Machine-learning estimates, not calculations

[estimated HSE06] wurtzite ZnO (space group P63mc), vacancy of Zn next to interstitial O: binding energy of the complex ((V(Zn)-O(i))^{2-} formed from V(Zn)^{2-} + O(i)^{0}, positive = bound) = 0.61 eV
[ML-predicted HSE06] HfO2 (space group Pca21), Ta on Hf's site next to Ti on Hf's site: binding energy of the complex (neutral pair from neutral constituents, positive = bound) = 1.26 eV
[ML-predicted HSE06] beta-gallium(III) oxide, Ca(Ga)–Ta(Ga) center: binding energy of the complex (neutral pair from neutral constituents, positive = bound) = 3.62 eV
[estimated HSE06] aluminum nitride, Lu(i) diffusion, singly positive: migration barrier = 1.63 eV
[surrogate HSE06] monoclinic ZrO2 (space group P21/c), Te on O's site next to Ti on Zr's site (remark: shallow levels aren't counted): (0/−) thermodynamic transition level above the valence band edge = 3.82 eV
[ML-predicted HSE06] 4H-silicon carbide, B(Si)–Se(Si) center: binding energy of the complex ((B(Si)-Se(Si))^{+} formed from B(Si)^{-} + Se(Si)^{2+}, positive = bound) = 1.07 eV
[ML-HSE06] h-boron nitride, Al(B)–Fe(B) center: binding energy of the complex ((Al(B)-Fe(B))^{0} formed from Al(B)^{0} + Fe(B)^{0}, positive = bound) = 0.22 eV
[ML-estimated HSE06] θ-aluminum oxide (space group #12), Cu(i)–H(i) center: binding energy of the complex (neutral pair from neutral constituents, positive = bound) = 4.12 eV
[ML-predicted r2SCAN] YAG (space group #230), interstitial vanadium diffusion, garnet, singly positive: migration barrier = 0.84 eV
[ML-estimated HSE06] CuAu-I ordered GaInAs2 (space group #115), Te(As)–Na(i) center, chemically ordered alloy: binding energy of the complex ((Te(As)-Na(i))^{2+} formed from Te(As)^{+} + Na(i)^{+}, positive = bound) = -0.34 eV
[ML-estimated HSE06] gallium nitride, Lu(Ga)–Re(Ga) center (remark: shallow levels aren't counted): (0/−) thermodynamic transition level above the valence band edge = 3.02 eV
[ML-estimated HSE06] HfZrO4 (space group Pc), Ta on Zr's site next to Ti on Zr's site, an ordered alloy: binding energy of the complex ((Ta(Zr)-Ti(Zr))^{-} formed from Ta(Zr)^{0} + Ti(Zr)^{-}, positive = bound) = 0.13 eV
[ML-estimated HSE06] cubic scandia (space group #206), La(Sc)–La(Sc) center: binding energy of the complex ((La(Sc)-La(Sc))^{0} formed from La(Sc)^{0} + La(Sc)^{0}, positive = bound) = 0.09 eV
[ML-estimated r2SCAN] lithium tantalate (space group #161), W(i) diffusion, rhombohedral, doubly positive: migration barrier = 2.03 eV
[ML-estimated HSE06] rutile germania, Al(Ge)–Ni(i) center: binding energy of the complex ((Al(Ge)-Ni(i))^{-} formed from Al(Ge)^{-} + Ni(i)^{0}, positive = bound) = 0.25 eV
[surrogate HSE06] silicon, W(Si)–Fe(i) center (remark: shallow levels aren't counted): (2+/+) thermodynamic transition level above the valence band edge = 0.49 eV
[ML-estimated HSE06] tungsten diselenide (space group #194), Ti(i) diffusion, bulk 2H, net charge 0: migration barrier = 1.5 eV
[ML-predicted HSE06] zirconium silicate (space group #141), Fe(Zr)–Y(Si) center: binding energy of the complex ((Fe(Zr)-Y(Si))^{2+} formed from Fe(Zr)^{+} + Y(Si)^{+}, positive = bound) = 0.63 eV
[ML-HSE06] zircon-type hafnium silicate, Sb(Hf)–V(Hf) center: binding energy of the complex (p-type limit, EF = Ev, positive = bound) = -0.99 eV
[ML-HSE06] cubic Y2O3 (space group Ia-3), Lu on Y's site next to interstitial H: binding energy of the complex ((Lu(Y)-H(i))^{-} formed from Lu(Y)^{0} + H(i)^{-}, positive = bound) = 0.01 eV
[ML-estimated HSE06] yttrium fluoride (space group #62), Cu(i) diffusion, orthorhombic, singly positive: migration barrier = 1.09 eV
[surrogate HSE06] gallium phosphide, As(Ga)–La(Ga) center (remark: shallow levels aren't counted): (2+/+) thermodynamic transition level above the valence band edge = 0.83 eV
[surrogate HSE06] gallium arsenide, N(As)–Nb(Ga) center: binding energy of the complex ((N(As)-Nb(Ga))^{0} formed from N(As)^{0} + Nb(Ga)^{0}, positive = bound) = 0.5 eV
[ML-estimated HSE06] 2H-molybdenum disulphide (space group #194), Ca(Mo)–Si(Mo) center: binding energy of the complex (neutral pair from neutral constituents, positive = bound) = 1.16 eV
[ML-estimated HSE06] carbon (space group #227), gallium–vacancy pair moving on the carbon sublattice, diamond-cubic, net charge 0: migration barrier = 8.83 eV
[surrogate HSE06] beta-silicon nitride, Ge(Si)–Zr(Si) center: binding energy of the complex (neutral pair from neutral constituents, positive = bound) = -0.05 eV
[ML-predicted HSE06] tungstenite (tungsten disulfide) (space group #194), Ti(W)–N(i) center: binding energy of the complex ((Ti(W)-N(i))^{0} formed from Ti(W)^{-} + N(i)^{+}, positive = bound) = 1.2 eV
[estimated HSE06] quartz (silica) (space group #154), Zn(Si)–Cu(i) center (remark: shallow levels aren't counted): (+/0) thermodynamic transition level above the valence band edge = 2.25 eV
[surrogate HSE06] magnesium oxide, B(Mg)–Cl(O) center: binding energy of the complex (n-type limit, EF = Ec, positive = bound) = 2.44 eV
[ML-predicted HSE06] rutile titanium dioxide (space group #136), P(Ti)–Si(O) center (remark: shallow levels aren't counted): (3+/+) thermodynamic transition level above the valence band edge = 2.57 eV
[estimated HSE06] AlAs, substitutional bromine on the arsenic site next to hydrogen at an interstitial site (remark: shallow levels aren't counted): (3+/+) thermodynamic transition level above the valence band edge = 0.04 eV
[surrogate HSE06] germanium, Zn(Ge)–Li(i) center: binding energy of the complex (neutral pair from neutral constituents, positive = bound) = 1.46 eV